Calculated results with some random noise added

Formula  Space group  System  Theory  Remark  Result
CaF2  Fm-3m  Ni migration by the vacancy mechanism, fluorite-type, on Ca's site, paired with a vacancy of Ca, charge -2, unpaired electrons: 2  approximate r2SCAN  -  migration barrier (in all three dimensions) 1.76 eV
GaAs  F-43m  Hf migration by the interstitial mechanism, zinc-blende, charge +1, unpaired electrons: 3  approximate r2SCAN  The search reached its limit of time before it had tried every likely hop, so a lower path is likelier than usual; If the spin changes on the way, to 1 unpaired electrons, the barrier in r2SCAN could be as low as 0.88 eV  migration barrier (in all three dimensions) 1.79 eV
fcc Au  -  vacancy-assisted diffusion of substitutional silicon on gold sites  approximate r2SCAN  -  migration barrier (in all three dimensions) 0.38 eV
corundum Al2O3  -  vacancy-assisted diffusion of substitutional beryllium on aluminum sites, 4- charge state  approximate r2SCAN  The guest and the vacancy have formal charges of one sign, so they may repel, and be kept together only by the definition  migration barrier (within the (0 0 1) plane) 2.44 eV
Si  Fd-3m  O migration by the interstitial mechanism, diamond-cubic, charge 0  approximate HSE06  At the highest saddle the closed shell isn't the lowest electronic state  migration barrier (in all three dimensions) 2.62 eV
zinc-blende InP  -  vacancy-assisted diffusion of substitutional sulfur on phosphorus sites, neutral charge state  approximate r2SCAN  -  migration barrier (in all three dimensions) 2.21 eV
zircon-type ZrSiO4  -  interstitial tungsten diffusion, 6+ charge state  approximate HSE06  -  migration barrier (along [0 0 1]) 1.7 eV
diamond-cubic C  -  interstitial gold diffusion, 1+ charge state  approximate r2SCAN  -  migration barrier (in all three dimensions) 5.15 eV
fcc Al  -  vacancy-assisted diffusion of substitutional tungsten on aluminum sites  approximate r2SCAN  -  migration barrier (in all three dimensions) 3.24 eV
wurtzite ZnO  -  interstitial chromium diffusion, 3+ charge state, unpaired electrons: 3  approximate r2SCAN  -  migration barrier (within the (0 0 1) plane) 1.14 eV
SiGe  F-43m  Fe migration by the interstitial mechanism, ordered zinc-blende, charge +1, unpaired electrons: 3  approximate r2SCAN  The search reached its limit of time before it had tried every likely hop, so a lower path is likelier than usual  migration barrier (in all three dimensions) 0.47 eV
zinc-blende ZnS  -  interstitial indium diffusion, 3+ charge state  approximate r2SCAN  In r2SCAN a form with the displaced host atom further from the guest, or the host further rearranged, lies up to 0.3 eV below the lowest compact form  migration barrier (in all three dimensions) 1.27 eV
wurtzite GaN  -  interstitial antimony diffusion, 3+ charge state  approximate r2SCAN  In r2SCAN another form that isn't compact lies up to 0.1 eV below the one that the barrier counts from  migration barrier (within the (0 0 1) plane) 1.96 eV
orthorhombic Si2N2O  -  interstitial germanium diffusion, 2+ charge state  approximate HSE06  -  migration barrier (along [0 0 1]) 0.87 eV
zircon-type HfSiO4  -  interstitial zirconium diffusion, 4+ charge state  approximate HSE06  -  migration barrier (along [0 0 1]) 1.9 eV
α-quartz SiO2  -  interstitial antimony diffusion, 1- charge state  approximate r2SCAN  r2SCAN's barrier changed by +0.34 eV from the smaller supercell to the larger, so it may not be converged in the cell's size; The lowest form's or the saddle's largest moves, in the smaller cell and then in HSE06, add up to over 0.8 Å, so HSE06's value is less sure  migration barrier (along [0 0 1]) 0.62 eV